Machine-learned estimates follow: all values approximate what the named method would give, and none is a calculation or measurement. Some random noise has been added.

Method: ML-predicted r2SCAN meta-GGA; property: segregation energy (best interface site versus semiconductor bulk, negative values favour pile-up); structure: the Al_i defect sitting between the Mo₂N (relaxed from COD 1541975) film and the Ge (001) surface (remark: an idealized interface); value: about -2.24 eV.
The ML-predicted HSE06 hybrid DFT number for the binding energy E_b (energy released on pairing) for neutral pair from neutral constituents of the bismuth-vacancy pair (Bi_O–V_O) in wurtzite ZnO is 1.21 eV.
The predicted interfacial dopant segregation energy for the Cu_i defect at the plane of contact between TiAl₂ (relaxed from COD 1528043) and Si (001) (remark: an idealized interface), using ML-predicted r2SCAN meta-GGA, is about -1.46 eV.
Within the ML-predicted HSE06 hybrid DFT approximation, the interstitial-to-cluster binding energy for the complex formed when one lithium atom in an interstitial position joins the Mg2V complex in Si (remark: all defects neutral) takes the value 1.2 eV.
If you need the film-substrate work of separation (including relaxation, with the impurity remaining on the surface where it is more stable) for the CuZn (110)/N-terminated tungsten carbide-structured TaN (0001) interface with 12.8 atoms of boron per square nanometre (remark: this method has passed no lab check, and failed one on pairs that react), ML-predicted r2SCAN+rVV10 gives about 2.22 J m-2.
Within the ML-predicted r2SCAN+rVV10 approximation, the relaxed interfacial work of separation for Ir (001) bonded to IrO₂ (110) with 10.0 atoms/nm² of oxygen in between (remark: this method has passed no lab check, and failed one on pairs that react) takes the value 1.2 J m-2.
Density functional theory with ML-predicted HSE06 hybrid DFT puts the binding energy of the complex (neutral pair from neutral constituents, > 0 is attractive) for the Cl_i-Br_O complex in wurtzite BeO at 4.1 eV.
For Re (0001) on MoC (101̄0) with 4.9 atoms/nm² of carbon between them (remark: not checked against measurements), the relaxed work of separation expected from ML-predicted r2SCAN meta-GGA is about 3.9 J m-2.
Within the ML-predicted HSE06 hybrid DFT approximation, the pairing energy for neutral defects (> 0 is attractive) for the molybdenum-calcium pair (Mo_i–Ca_Ti) in rutile (titanium(IV) oxide) takes the value 4.20 eV.
In this work, the binding energy Eb for neutral pair from neutral constituents (energy released on pairing) for Cl on Si's site next to Sc on Si's site in diamond cubic Si (Fd-3m) at the ML-predicted HSE06 hybrid DFT level is 3.18 eV.
Here the binding energy E_b for neutral defects (isolated defects minus complex) for the Zr-Re pair (Zr(Ga)–Re(In)) in CuAu-type In0.5Ga0.5As (an ordered alloy) is given by ML-predicted HSE06 hybrid DFT as about 0.1 eV.
For the binding energy (positive if they attract) (between neutral defects) for a vacancy of Si next to In on Ge's site in zinc-blende SiGe (F-43m, an ordered alloy), the ML-predicted HSE06 hybrid DFT value is 2.0 eV.
For the Ru/Ge (111) interface with the selenium-on-Ge substitution (remark: an idealized interface), the ML-predicted r2SCAN meta-GGA segregation energy (best interface site versus semiconductor bulk, negative values favour pile-up) is -2.27 eV.
Estimated work of adhesion (energy per area to part the interface into relaxed surfaces, leaving the impurity where the energy is lower) for Nb (110) deposited over boron at an areal density of 2.6 nm^-2 on Ti-terminated Ti₂AlN (0001) (remark: not checked against measurements) (ML-predicted r2SCAN meta-GGA): 4.91 J m-2.
Question: For a vacant site bordered by two Bi and two Ga in substitutional positions in diamond cubic Si (Fd-3m), what is the total binding energy (neutral cluster relative to all its separate neutral parts, positive if bound) in ML-predicted HSE06 hybrid DFT? Answer: 6.6 eV.
